## Ag(001) on LiNbO3(11−20) (lithium niobate structure)
ML-r2SCAN+rVV10 results
remark: this method failed a lab check
ideal work of separation: 0.65 J m-2

## non-crystalline Lu0.6Zr0.21Ba0.19O1.51
ML-r2SCAN with HSE06's shift results
remark: a learned potential made the glass; this method failed a lab check
estimated Tauc gap: 5.08 eV

## film of L21 Co2FeAl(100) on tetragonal AlInP2(100) [zincblende (110)]
ML-r2SCAN+rVV10 with HSE06 band edges results
remark: this method failed a lab check
electron injection barrier: 1.02 eV

## orthorhombic AgNb2O6 in Immm, Ag-on-O antisite defect (Ag_O)
ML-r2SCAN with HSE06 band edges results
remark: further charges may be stable
ε(+/0) − E_v: 1.33 eV

## rhombohedral CaScBi2 in R-3m
ML-r2SCAN+rVV10 results
E_f: -0.83 eV atom⁻¹

## amorphous Si81Mg19 oxynitride with 40% N
ML-DFT (r2SCAN) results
remark: a learned potential made the glass
estimated band gap including tail states: 3.44 eV

## monoclinic Mg2Pt2In in C2/c, indium–platinum anti-site defect pair, charge: 0
ML-DFT (r2SCAN) results
formation energy of a close antisite pair: 1.49 eV

## non-crystalline In0.62Sn0.16Hf0.11Ti0.11O1.69
ML-r2SCAN+rVV10 results
remark: a learned potential made the glass
gravimetric density: 6.89 g cm⁻³

## monolayer Bi2Te3 on HfN(100)
ML-r2SCAN+rVV10 with HSE06 band edges results
remark: this method failed a lab check
electron injection barrier: -0.89 eV

## (110)-oriented orthorhombic ScAs3Se6 surface in Pmn2_1, from the bulk band edges
ML-hybrid DFT (HSE06) results
valence band maximum below the vacuum level: 5.70 eV

## non-crystalline AlSiOxNy (Al:Si = 64:36, O:N = 79:21)
ML-r2SCAN+rVV10 results
remark: a learned potential made the glass
modulus of elasticity: 150 GPa

## β-Al0.25Ga1.75O3/β-Al1.25In0.25Ga0.5O3 interface, strained to β-Al1.5Ga0.5O3 (−201)
an ML model of a dielectric-dependent hybrid + spin-orbit coupling results
remark: this method failed a lab check
conduction band offset E_c(β-Al1.25In0.25Ga0.5O3) − E_c(β-Al0.25Ga1.75O3): 0.56 eV

## tetragonal TiMo2Pt in P4_2/mmc
ML-DFT (r2SCAN) results
E_f: -0.40 eV atom⁻¹

## Mg4Te3Se in Pmn21, Al on Mg's site
ML-hybrid DFT (HSE06) results
remark: further charges may be stable
ε(+/0) − E_v: 2.88 eV

## tetragonal MgZrN2 in I-42d
ML-DFT (r2SCAN) results
clamped-ion permittivity ε_∞ computed with the r2SCAN functional: 5.50

## (210)-oriented orthorhombic VNiSn surface in Pnma
ML-DFT (r2SCAN) results
OH adsorption energy (r2SCAN): -1.11 eV